Estimates from a network trained on simulations for possibly hypothetical materials (not calculations)

We ran ML-r2SCAN meta-GGA on Li3RhH4 in Cmcm (remark: without LO-TO splitting) and found that its maximum zone-center phonon frequency (no LO-TO splitting) is 1980 1/cm.
We ran an ML model of a dielectric-dependent hybrid with spin–orbit coupling on the KTaO3/YLuO3 heterojunction, coherently strained to (001)-oriented PbHf0.75Ti0.25O3 (remark: this method failed a lab check) and found that its valence band offset ΔE_v (positive if lower in YLuO3) is -0.24 eV.
We ran ML-r2SCAN with HSE06 band edges on Zr vacancy in NaAg3ZrTe4 in P-43m (remark: further charges may be stable) and found that its ε(1+/0) − E_v is 0.21 eV.
When a fcc Cu (100)/anti-PbCl2-type Cs2S (100) stack is calculated with ML-r2SCAN+rVV10 with HSE06 band edges (remark: this method failed a lab check), the n-type Schottky barrier is 2.71 eV.
We ran ML-HSE06 with spin–orbit coupling on the Si/Si0.75Ge0.125Sn0.125 heterojunction, coherently strained to (001)-oriented GaAs (remark: this method failed a lab check) and found that its conduction band offset ΔE_c (positive if lower in Si) is 0.38 eV.
When Al2GaAs3O9 in P-42m is calculated with ML-r2SCAN+rVV10, the electron effective mass is 1.16 mₑ.
We ran ML-r2SCAN+rVV10 with HSE06 band edges on rhombohedral MgTiO3 (0001) deposited on tetragonal Ag2BaGeS4 (100) and found that its valence band offset ΔE_v (positive if lower in Ag2BaGeS4) is -1.81 eV.
When Sc2SeS2 in Fddd is calculated with ML-r2SCAN meta-GGA, the ε_∞ (r2SCAN) is 7.62.